Estimated by a model fitted to DFT

* CuPd (110) on LaInO3 (001) (orthorhombic perovskite type): ML-estimated r²SCAN+rVV10 (remark: this method failed a lab check: a work of adhesion's change between two substrates) W_sep 1.58 J/m^2
* Tm (0001)/RuAs2 (010) interface: ML-estimated r²SCAN+rVV10 (remark: this method failed a lab check: work of separation) W_sep 3.48 J/m^2
* GeAsSe (001)/ZnP2 (001) interface: ML-estimated r²SCAN+rVV10 W_sep 0.36 J/m^2
* La (001) on Mo2C (111) (ζ-Fe2N type): ML-estimated r²SCAN+rVV10 (remark: this method has passed no lab check, and failed one on pairs that react) W_sep 3.08 J/m^2
* Nb (110) on YOF (0001) (rhombohedral oxyfluoride type): ML-estimated r²SCAN+rVV10 (remark: this method failed a lab check: a work of adhesion's change between two substrates) W_sep 0.65 J/m^2
* V2AlC (10-10)/Na (100) interface: ML-estimated r²SCAN+rVV10 W_sep 0.85 J/m^2
* CuAl (001)/CoGa (110) interface: ML-estimated r²SCAN+rVV10 W_sep 2.92 J/m^2
* PbTe (100)/Rb2CaH4 (001) interface: ML-estimated r²SCAN+rVV10 W_sep 0.34 J/m^2
* PaN (100)/Ag2BaGeS4 (001) interface: ML-estimated r²SCAN+rVV10 (remark: this method failed a lab check: work of separation) W_sep 1.74 J/m^2
* Be (0001) on TaN (001) (rock salt structure): ML-estimated r²SCAN+rVV10 (remark: this method has passed no lab check, and failed one on pairs that react) W_sep 2.6 J/m^2
* Nb2B3 (010)/InP (110) interface: ML-estimated r²SCAN+rVV10 (remark: this method failed a lab check: work of separation) W_sep 2.57 J/m^2
* Imm2 Cu2SnTe3(010) on I4/mcm Ta2B(211): ML-estimated r²SCAN+rVV10 W_sep 2.3 J/m^2